Estimates, from a fitted model

# ML-estimated compression modulus [gigapascals]; ML-estimated Debye temperature [K]; ML-estimated thermal conductivity λ [W/mK]; ML-estimated shear modulus G [GPa]; ML-estimated fusion temperature [K]
Se3O8 | 17, 211, 2.33, 9.9, 349
CdDy2O4 | 140, 339, 3.38, 51, 2141
Os3CdS7 | 110, 269, 8.1, 44.2, 1453
FeLu2 | 66, 192, 5.0, 25.4, 1275
VH3O4 | 31, 406, 2.63, 19.4, 537
YGe4 | 77, 327, 17.5, 43.9, 1047
Ta3Al | 200, 240, 11.9, 64, 2296
TcMnO3 | 160, 486, 5.1, 67, 1709
Fe0.87Ni0.13 | 150, 426, 64, 68, 1610
Sr2CaCu2Bi2S8 | 51, 257, 0.72, 27.4, 1204
Ca3.3Sm0.7Bi3 | 40, 191, 1.05, 24.2, 1658
Zn3Na2S4 | 43, 303, 1.93, 22.0, 1309
SnO1.8S0.2 | 150, 435, 12.7, 69, 1725
AlNaGe3O8 | 78, 449, 2.73, 37.9, 1460
Sr0.99Ba0.01Fe4Sb12 | 90, 290, 1.88, 52, 1148
Mg2Pd3P | 130, 291, 35.5, 47.6, 1434
Co4SiO4 | 160, 482, 3.65, 65, 1580
Sm0.25Nd0.75ScO3 | 170, 516, 2.39, 87, 2337
LaNa4Sb | 21, 207, 3.14, 11.0, 920
LuSi12 | 90, 501, 22.1, 57, 1262
InZrS | 100, 310, 11.7, 51, 1594
Al2.01GeO4.65F1.35H0.43 | 150, 703, 5.9, 92, 1601
Rh0.268Ni0.402Se2 | 71, 262, 4.07, 34.9, 1018
NaRu4Sb12 | 100, 260, 2.17, 46.9, 1304